Machine-learning estimates (not calculations):

Formula  Space group  Theory  Ideal solar cell efficiency for a 0.5 μm thick absorber with direct absorption only [%]
germanium selenide  No. 160  ML-r²SCAN+rVV10 shifted to the HSE06 gap  20.0
Al1 H3 Na1 O10 P2 Pr1  No. 15  ML-r²SCAN shifted to the HSE06 gap  0.0
Mo2 O6 P2 Ra3  No. 166  ML-r²SCAN shifted to the HSE06 gap  20.9
C₈H₁₆N₂S₄  No. 4  ML-r²SCAN+rVV10 shifted to the HSE06 gap  0.1
Be35 O36 Pd1  No. 8  ML-r²SCAN shifted to the HSE06 gap  0.3
UO2(TeO4)  P21/c  ML-r²SCAN shifted to the HSE06 gap + SOC  0.9
In2 Mo1 O8 U1  No. 65  ML-r²SCAN+U shifted to the HSE06 gap  12.8
AgAl7F24  P-1  ML-r²SCAN shifted to the HSE06 gap  3.0
K3 Li1 O4 Pt1  No. 15  ML-r²SCAN shifted to the HSE06 gap  21.2
Ba1 Br1 F2 Rb1  No. 8  ML-r²SCAN+rVV10 shifted to the HSE06 gap  0.0
PbPuCd2Br8  P-1  ML-r²SCAN+rVV10 shifted to the HSE06 gap  10.3
Cs3 F7 Mn1  No. 127  ML-r²SCAN+U+rVV10 shifted to the HSE06 gap  0.0
Fe1 Mn3 O8 Rb1  No. 8  ML-r²SCAN+U shifted to the HSE06 gap  6.5
Cr1 Cs1 P2 S2 Se5  No. 5  ML-r²SCAN+rVV10 shifted to the HSE06 gap  9.3
Fe1 O11 Pb1 V5  No. 36  ML-r²SCAN+U shifted to the HSE06 gap  24.4
Mg1 Te2 Tl2  No. 72  ML-r²SCAN shifted to the HSE06 gap + SOC  26.5
Ni1 O2 Te1  No. 5  ML-r²SCAN+U+rVV10 shifted to the HSE06 gap  11.8
Al2 As6 Rb2 Sr5  No. 12  ML-r²SCAN+rVV10 shifted to the HSE06 gap  23.1
yttrium orthovanadate  No. 13  ML-r²SCAN+U shifted to the HSE06 gap  0.2
Mg3 N6 U1 Y2  No. 12  ML-r²SCAN shifted to the HSE06 gap  4.3
F3 Mg3 N1  No. 221  ML-r²SCAN+rVV10 shifted to the HSE06 gap  0.2
Ca2 Cd1 O6 Se1  No. 14  ML-r²SCAN shifted to the HSE06 gap  0.2
Cl2 Cs3 F6 V1  No. 12  ML-r²SCAN shifted to the HSE06 gap  7.3
Ga2(SeO4)3  R-3  ML-r²SCAN shifted to the HSE06 gap  0.0